Calculated results with some random noise added

Compound, Symmetry, Case, Method, Remark, Result
monoclinic HfO2, -, Sc occupying one Hf site with the La-on-Hf substitution as its nearest neighbour, approximate HSE06, -, stabilization energy of the pair in La_Hf(-1) + Sc_Hf(-1) → La_Hf–Sc_Hf(-2) -0.36 eV
rhombohedral LaAlO3, -, H_i-H_i complex, approximate HSE06, -, defect-pair binding energy for H_i(+1) + H_i(+1) → H_i–H_i(+2) 0.17 eV
C, Fd-3m, Ge on the C site beside substitutional Be on the C sublattice, approximate HSE06, -, complex binding energy with E_F at the valence band's top 2.81 eV
4H-SiC, P63mc, Be on Si's site next to Ge on Si's site, approximate HSE06, -, pair binding energy for a Fermi level at mid-gap 0.27 eV
θ-Al2O3, -, H atom at an interstitial site beside a H atom at an interstitial site, approximate HSE06, -, complex binding energy with E_F at the valence band's top -0.56 eV
wurtzite AlN, P63mc, Hf on the Al sublattice adjacent to an extra N atom between lattice sites, approximate HSE06, -, pair binding energy (Hf_Al(+1) + N_i(0) → Hf_Al–N_i(+1)) 0.56 eV
zinc-blende GaAs, F-43m, Se on As's site next to Sn on Ga's site, approximate HSE06, -, fixed-charge binding energy (q = 0) 0.26 eV
zinc-blende InP, -, nearest-neighbor pair of Si on the In site and a C_P substitution, approximate HSE06, -, binding energy with the Fermi level at the valence band's top 0.45 eV
bixbyite Y2O3, -, single N atom replacing O and the Ca-on-Y substitution on neighbouring sites, approximate HSE06, -, binding energy for all-neutral constituents 1.34 eV
hexagonal La2O3, P-3m1, substitutional F on the O site and Al at a site normally held by La side by side, approximate HSE06, -, association energy for Al_La(-1) + F_O(+1) → Al_La–F_O(0) 0.41 eV
cuprite (Cu2O), -, substitutional N on the O sublattice next to a vacancy on the O site, approximate HSE06, -, binding energy (positive if they attract) (between neutral defects) -0.21 eV
bulk 2H-WSe2, -, nearest-neighbour configuration of the V_W defect and substitutional Nb on the W site, approximate HSE06, -, binding energy at E_F = the valence band's top -0.02 eV
wurtzite GaN, P63mc, Li_Ga-Sc_Ga complex, approximate HSE06, -, fixed-charge binding energy for Li_Ga(+1) + Sc_Ga(0) → Li_Ga–Sc_Ga(+1) 0.4 eV
beta-Ga2O3, -, Be on Ga's site next to C on O's site, approximate HSE06, the host may rearrange around C_O(+2), energy gain upon Be_Ga(-1) + C_O(+2) → Be_Ga–C_O(+1) 1.05 eV
HfZrO4, Pc, "substitutional Ga on the Hf site paired with Sc occupying one Hf site at nearest-neighbour distance, an ordered alloy", approximate HSE06, the host may rearrange around Ga_Hf–Sc_Hf(0), binding energy with pair and constituents neutral 0.77 eV
InGaZnO4, P2/m, "Ga on Zn's site next to a vacancy of Zn, an ordered alloy", approximate HSE06, the host may rearrange around v_Zn(0), binding energy of the neutral pair 2.58 eV
zinc-blende CdTe, F-43m, 1NN complex of substitutional Ag on the Cd site with the H_i defect, approximate HSE06, -, binding energy (positive if they attract) (between neutral defects) 1.95 eV
hexagonal BN, -, N_B-V_B complex, approximate HSE06, v_B can rearrange into a lower defect, energy gain upon N_B(+1) + v_B(0) → N_B–v_B(+1) 3.15 eV
zinc-blende GaP, -, Ga vacancy paired with a vacancy on the P site, approximate HSE06, v_Ga can rearrange into a lower defect; v_P can rearrange into a lower defect, fixed-charge binding energy for v_Ga(0) + v_P(+1) → v_Ga–v_P(+1) 2.47 eV
monoclinic ZrO2, -, Nb on Zr's site next to Y on Zr's site, approximate HSE06, -, complex binding energy for total charge 0 0.11 eV
"hafnon, HfSiO4", -, nearest-neighbor pair of F on the O site and a F_O substitution, approximate HSE06, -, binding energy when E_F lies at mid-gap -0.13 eV
2H-MoS2, -, Se on S's site next to W on Mo's site, approximate HSE06, -, association energy for Se_S(0) + W_Mo(0) → Se_S–W_Mo(0) 0.62 eV
bixbyite In2O3, Ia-3, one Ga atom in place of a host In atom and Al at a site normally held by In side by side, approximate HSE06, -, "binding energy, neutral complex from neutral partners -0.09 eV"
rutile (TiO2), -, Al on the Ti sublattice next to the Ga-on-Ti substitution, approximate HSE06, sensitive to the host's soft mode; the host may rearrange around Al_Ti–Ga_Ti(+1), complex binding energy for total charge +1 0.71 eV